Properties predicted by machine learning:

We ran ML-r²SCAN on intermetallic CePt2Sn [P63/mmc, hexagonal] and found that its predicted band gap Eg is 0.0 eV.

We ran ML-r2SCAN+rVV10 on C12H10Br3N3O2 [P-1, triclinic] and found that its predicted band gap Eg is 2.8 eV.

We ran ML-r²SCAN on Mg47MnSn16O16 [I4/mmm] and found that its predicted band gap Eg is 0.0 eV.

When the cesium barium plutonium oxide CsBa2PuO6 [P21/c, monoclinic] is calculated with ML-r2SCAN+U, the predicted band gap Eg is 2.2 eV.

We ran ML-r²SCAN on the copper palladium oxide CuPd3O6 [Fmmm, orthorhombic] and found that its predicted band gap Eg is 0.0 eV.

When intermetallic TiCuSn [P-62m, hexagonal] is calculated with ML-r²SCAN, the predicted band gap Eg is 0.0 eV.

When CuCo(SCN)4 [P2/m, monoclinic] is calculated with ML-r2SCAN+rVV10, the predicted band gap Eg is 0.2 eV.

When Tl4GeBi2Te [I-42m] is calculated with ML-r2SCAN+rVV10, the predicted band gap Eg is 0.0 eV.

We ran ML-r²SCAN on NaInGaCu2Cl9 [P-1, triclinic] and found that its predicted band gap Eg is 1.6 eV.

When the indium oxide In3O4 [P21/m, monoclinic] is calculated with ML-r2SCAN+U, the predicted band gap Eg is 0.3 eV.

We ran ML-r²SCAN on C2WH4 [P63/m, hexagonal] and found that its predicted band gap Eg is 1.5 eV.

We ran ML-r²SCAN on V5Ti6 [P63/mcm] and found that its predicted band gap Eg is 0.0 eV.